Estimates, from a fitted model

Columns: ML-estimated band gap [eV]; ML-estimated polycrystalline shear modulus [gigapascals]; ML-estimated formation enthalpy [eV/atom]; ML-estimated heat conductivity [W/(cm K)]
Zn0.3Be2.7N2 is 4.2 156 -1.14 0.160
AlBiTeSeO is 0.77 21.4 -1.08 0.0094
Cs3Lu2I9 is 4.0 6.7 -1.70 0.00461
RuK4O4 is 0.9 16.1 -1.54 0.0194
Al0.17In0.83P is 1.8 35.4 -0.42 0.114
Tl2InAlTe4 is 1.0 13.9 -0.46 0.00428
Cs6InGaS6 is 3.3 8.3 -1.34 0.0054
MoOsSb is 0.37 89 -0.01 0.077